Ba3Ta/amorphous HfO2 interface | ML-r2SCAN (remark: a learned potential made the glass) | work of separation with slabs frozen at the interface geometry 2.5 J/m²
crystalline Zr3ScC4 on amorphous ZrO2 | ML-r2SCAN (remark: a learned potential made the glass) | work of separation with slabs frozen at the interface geometry 4.0 J/m²
largely disordered IrLu on amorphous HfSiO4 with 2 O/nm² between them | ML-r2SCAN (remark: a learned potential made the glass) | work of separation with slabs frozen at the interface geometry 3.3 J/m²
crystalline MoZrC2/amorphous ZrO2 interface | ML-r2SCAN (remark: a learned potential made the glass) | work of separation with slabs frozen at the interface geometry 2.0 J/m²
crystalline Mo3Ta on amorphous Al2O3 | ML-r2SCAN (remark: a learned potential made the glass) | work of separation with slabs frozen at the interface geometry 2.4 J/m²
Ti3Cu on amorphous HfO2 with 7 O/nm² between them | ML-r2SCAN (remark: a learned potential made the glass) | work of separation with slabs frozen at the interface geometry 3.6 J/m²
Ru3Mo/amorphous ZrO2 interface | ML-r2SCAN (remark: a learned potential made the glass) | work of separation with slabs frozen at the interface geometry 2.3 J/m²
V3Ag on amorphous Al2O3 | ML-r2SCAN (remark: a learned potential made the glass) | work of separation with slabs frozen at the interface geometry 1.3 J/m²
crystalline Nb3HfC4 on amorphous Al2O3 with 4.5 O/nm² between them | ML-r2SCAN (remark: a learned potential made the glass) | work of separation with slabs frozen at the interface geometry 2.5 J/m²
crystalline AlZrN2/amorphous HfO2 interface, with 2 interfacial O atoms per nm² | ML-r2SCAN (remark: a learned potential made the glass) | work of separation with slabs frozen at the interface geometry 3.9 J/m²
Si3Ag/amorphous HfSiO4 interface | ML-r2SCAN (remark: a learned potential made the glass) | work of separation with slabs frozen at the interface geometry 1.1 J/m²
largely disordered Mg3Tc on amorphous Al2O3 with 7 O/nm² between them | ML-r2SCAN (remark: a learned potential made the glass) | work of separation with slabs frozen at the interface geometry 2.8 J/m²
Au3Ni/amorphous ZrO2 interface | ML-r2SCAN (remark: a learned potential made the glass) | work of separation with slabs frozen at the interface geometry 0.8 J/m²
LuSi/amorphous HfSiO4 interface | ML-r2SCAN (remark: a learned potential made the glass) | work of separation with slabs frozen at the interface geometry 2.1 J/m²
crystalline CoN on amorphous HfSiO4 with 2 O/nm² between them | ML-r2SCAN (remark: a learned potential made the glass) | work of separation with slabs frozen at the interface geometry 1.5 J/m²
SrSc/amorphous ZrO2 interface | ML-r2SCAN (remark: a learned potential made the glass) | work of separation with slabs frozen at the interface geometry 3.6 J/m²
CaHf on amorphous HfSiO4 | ML-r2SCAN (remark: a learned potential made the glass) | work of separation with slabs frozen at the interface geometry 2.6 J/m²
NiLa/amorphous ZrO2 interface | ML-r2SCAN (remark: a learned potential made the glass) | work of separation with slabs frozen at the interface geometry 3.3 J/m²
crystalline HfNbC2 on amorphous Al2O3 | ML-r2SCAN (remark: a learned potential made the glass) | work of separation with slabs frozen at the interface geometry 1.4 J/m²
CrSr/amorphous HfO2 interface | ML-r2SCAN (remark: a learned potential made the glass) | work of separation with slabs frozen at the interface geometry 2.6 J/m²
TiRh/amorphous SiO2 interface | ML-r2SCAN (remark: a learned potential made the glass) | work of separation with slabs frozen at the interface geometry 1.9 J/m²
Nb3In/amorphous HfO2 interface | ML-r2SCAN (remark: a learned potential made the glass) | work of separation with slabs frozen at the interface geometry 1.5 J/m²
crystalline Sc3PdN4 on amorphous Al2O3 with 7 O/nm² between them | ML-r2SCAN (remark: a learned potential made the glass) | work of separation with slabs frozen at the interface geometry 2.9 J/m²
Zr3V/amorphous HfSiO4 interface | ML-r2SCAN (remark: a learned potential made the glass) | work of separation with slabs frozen at the interface geometry 3.0 J/m²
ReTa/amorphous HfO2 interface | ML-r2SCAN (remark: a learned potential made the glass) | work of separation with slabs frozen at the interface geometry 3.4 J/m²
crystalline Ta3WC4/amorphous ZrO2 interface, with 4.5 interfacial O atoms per nm² | ML-r2SCAN (remark: a learned potential made the glass) | work of separation with slabs frozen at the interface geometry 4.0 J/m²
GaOs on amorphous Al2O3 | ML-r2SCAN (remark: a learned potential made the glass) | work of separation with slabs frozen at the interface geometry 0.8 J/m²
WIn/amorphous HfO2 interface | ML-r2SCAN (remark: a learned potential made the glass) | work of separation with slabs frozen at the interface geometry 0.6 J/m²
Pt3Cu/amorphous ZrO2 interface | ML-r2SCAN (remark: a learned potential made the glass) | work of separation with slabs frozen at the interface geometry 1.6 J/m²
crystalline MoPd/amorphous ZrO2 interface, with 2 interfacial O atoms per nm² | ML-r2SCAN (remark: a learned potential made the glass) | work of separation with slabs frozen at the interface geometry 2.7 J/m²
NbV/amorphous HfO2 interface, with 4.5 interfacial O atoms per nm² | ML-r2SCAN (remark: a learned potential made the glass) | work of separation with slabs frozen at the interface geometry 3.2 J/m²
largely disordered Hf3Ni on amorphous Al2O3 with 4.5 O/nm² between them | ML-r2SCAN (remark: a learned potential made the glass) | work of separation with slabs frozen at the interface geometry 3.4 J/m²